crystal & space group & method & result \\
\hline
Sr₅Al₄In₅Pt & C2/c & ML-DFT-r2SCAN & 12 component of the elastic stiffness tensor in Voigt notation 28 GPa \\
BaCa₃Cu₂O₆ & Cm & ML-r2SCAN shifted to the HSE06 gap & ideal solar cell efficiency η (thickness L = 0.5 μm, direct absorption) 2.5 % \\
Ba₂Sr₃Cd₅S₁₀ & C2/c & ML-DFT-r2SCAN & Debye characteristic temperature from the first moment of the phonon spectrum 296 K \\
Na₇O₂Br₂Cl & I4/mmm & ML-r2SCAN shifted to the HSE06 gap & α_dir(589 nm) 0.0 per μm \\